These calculated values have been blurred a little, so none is exact.

In the case of N on O's site next to interstitial H in bixbyite In2O3 (Ia-3), the metastable (1+/0) thermodynamic transition level below the conduction band edge from approximate HSE06 is about 1.73 eV.
Question: For N substituting for O complexed with a Ga-site vacancy in beta-gallium sesquioxide (remark: N_O–v_Ga can rearrange into a lower defect), what is the metastable (0/1−) thermodynamic transition level below the conduction band edge in approximate HSE06? Answer: 1.35 eV.
The entry for Si on Hf's site next to Sr on Hf's site in HfO2 (Pca21) (remark: the host may rearrange around Si_Hf–Sr_Hf(0)) records the approximate HSE06 metastable (0/1−) thermodynamic transition level below the conduction band edge as 4.38 eV.
Method: approximate HSE06; property: metastable (1+/0) thermodynamic transition level below the conduction band edge; structure: Si on B's site in BN (F-43m); value: -0.35 eV.
The approximate HSE06 data give the metastable (3−/4−) thermodynamic transition level below the conduction band edge for F substituting for O complexed with a Si antisite on the Hf site in zircon-type hafnium(IV) silicate as about 0.15 eV.
The approximate HSE06 metastable (3+/2+) thermodynamic transition level below the conduction band edge for Be on Al's site next to C on N's site in wurtzite AlN (P63mc) is 4.50 eV.
